Task: estimate the ML-DFT (r2SCAN) result for Zr5AgBi3 (P63/mcm, hexagonal).
Answer: formation energy -0.4 eV per atom

Task: estimate the ML-r2SCAN+rVV10 result for glassy (TeO2)0.831(B2O3)0.124(SrO)0.045 (remark: a learned potential made the glass).
Answer: density 5.1 g/cm³

Q: What does ML-r2SCAN+rVV10 give for CsZn5Cl11 (C2/m)?
A: The shear modulus is 8 GPa.

Q: What does an ML model of the study of adsorption in HSE06+D4 (starting from r2SCAN's structures) give for the (11-20) facet of Sr3Fe2O6 (R-3c, rhombohedral)?
A: The adsorption energy of H by HSE06+D4 is -0.9 eV.

Task: estimate the ML-DFT (r2SCAN) result for the (01-12) facet of GeSi2N4 (R-3m, rhombohedral).
Answer: surface energy 2.2 J/m²

Q: What does ML-DFT (r2SCAN) give for Au3Cu on top of AlSb(001)?
A: The interface energy is 0.1 J/m².

Task: estimate the ML-r2SCAN+rVV10 result for MgNpCl6 (R-3, rhombohedral).
Answer: hole mass 15 m_e

Q: What does ML-DFT (r2SCAN) give for PtBi on AlGaN2(0001)?
A: The interface energy is 1.5 J/m².